Surrogate-model predictions

{"formula": "P-3m1 CaMg2Sb2(0001) on C2/m MnPS3(001)", "xc": "estimated r²SCAN+rVV10", "work of separation per unit area [J/m2]": 0.4}
{"formula": "Li3P(0001) (P63/mmc)/MoS2(0001) (R3m) junction", "xc": "estimated r²SCAN+rVV10", "work of separation per unit area [J/m2]": 0.4}
{"formula": "CrB(021) (Cmcm)/MoSe2(0001) (P63/mmc) junction", "xc": "estimated r²SCAN+rVV10", "remark": "this method failed a lab check: work of separation", "work of separation per unit area [J/m2]": 1.7}
{"formula": "TaB2(10-11) (P6/mmm)/Ta3B2(111) (P4/mbm) junction", "xc": "estimated r²SCAN+rVV10", "work of separation per unit area [J/m2]": 4.5}
{"formula": "NbN(10-10) (P-6m2)/CaH2(011) (Pnma) junction", "xc": "estimated r²SCAN+rVV10", "remark": "this method failed a lab check: work of separation", "work of separation per unit area [J/m2]": 1.6}
{"formula": "LaTe(100) (Fm-3m)/Hf2Si(001) (I4/mcm) junction", "xc": "estimated r²SCAN+rVV10", "work of separation per unit area [J/m2]": 1.8}
{"formula": "I-42d MgGeP2(101) on Cmcm KCuO2(010)", "xc": "estimated r²SCAN+rVV10", "work of separation per unit area [J/m2]": 1.4}
{"formula": "NdSe(100) (Fm-3m)/C(0001) (P63/mmc) junction", "xc": "estimated r²SCAN+rVV10", "work of separation per unit area [J/m2]": 0.4}
{"formula": "AlTi4N3(0001) (P63/mmc)/RbTmS2(0001) (R-3m) junction", "xc": "estimated r²SCAN+rVV10", "remark": "this method failed a lab check: work of separation", "work of separation per unit area [J/m2]": 0.4}
{"formula": "CaAg(010) (Cmcm)/WC(10-11) (P-6m2) junction", "xc": "estimated r²SCAN+rVV10", "work of separation per unit area [J/m2]": 1.9}
{"formula": "Pnma SrCaGe(100) on R-3c AlF3(10-11)", "xc": "estimated r²SCAN+rVV10", "work of separation per unit area [J/m2]": 1}
{"formula": "IrSi(101) (Pnma)/ZnSe(110) (F-43m) junction", "xc": "estimated r²SCAN+rVV10", "remark": "this method failed a lab check: work of separation", "work of separation per unit area [J/m2]": 0.9}